A fitted model's guesses (not simulated directly):

ML-r²SCAN run on YCeAsO2 [#107] finished: ion-clamped dielectric constant = 17.4
ML-r²SCAN run on YLiH4 [#11] finished: r2SCAN electronic dielectric constant = 5.01
ML-HSE run on Hf4SnO9 [#5] finished: ion-clamped dielectric constant = 4.63
ML-r²SCAN run on UPb2SrS6 [#146] finished: ion-clamped dielectric constant = 7.83
ML-r²SCAN run on Ag3Zr2SbS4O3 [#91] finished: r2SCAN electronic dielectric constant = 9.0
ML-HSE run on terbium metaborate (TbB3O6) [#29] finished: ion-clamped dielectric constant = 3.24
ML-HSE run on RuCa4O6 [#167] finished: ion-clamped dielectric constant = 4.13
ML-r²SCAN run on CaZrWO6 [P312] finished: ion-clamped dielectric constant = 4.14
ML-HSE run on hafnium molybdate (HfMo2O8) [#15] finished: ion-clamped dielectric constant = 4.19
ML-HSE run on AlGa5Ba4O12Te [#82] finished: ion-clamped dielectric constant = 3.39
ML-r²SCAN run on YMnInSe3 [Cmcm] finished: r2SCAN electronic dielectric constant = 7.70
ML-HSE run on SrTePS4 [P21/c] finished: ion-clamped dielectric constant = 5.81